# A fitted model's guesses for materials that may not exist (not simulated directly)

1. Na6GaP3 [P21/m]: ML-r2SCAN+rVV10 electron effective mass m* 0.271 m₀
2. Al2S2BrCl [C2/m]: ML-r2SCAN+rVV10 electron effective mass m* 0.54 m₀
3. Sr4GdO(CeO3)3 [Cm]: ML-r2SCAN electron effective mass m* 1.12 m₀
4. Fr2Ga2SeS3O16 [P1]: ML-r2SCAN electron effective mass m* 1.75 m₀
5. iron titanium niobium oxide (FeTi3Nb2O12) [Cmmm]: ML-r2SCAN+U electron effective mass m* 1.53 m₀
6. iron arsenide (FeAs2) [Pnnm]: ML-r2SCAN+rVV10 electron effective mass m* 1.14 m₀
7. Gd2(C3H2O6)3·6H2O [R32]: ML-r2SCAN+rVV10 electron effective mass m* 17.0 m₀
8. Zn3TeI4 [I-4m2]: ML-r2SCAN+rVV10 electron effective mass m* 0.28 m₀
9. rubidium lutetium cobalt fluoride (RbLuCoF6) [P312]: ML-r2SCAN electron effective mass m* 32 m₀
10. C2H6Br2SSe [P21/c]: ML-r2SCAN+rVV10 electron effective mass m* 1.87 m₀
11. ZnAl2Te2Se2 [C2]: ML-r2SCAN+rVV10 electron effective mass m* 0.28 m₀
12. Al2CoGaO6 [Cm]: ML-r2SCAN+U electron effective mass m* 4.2 m₀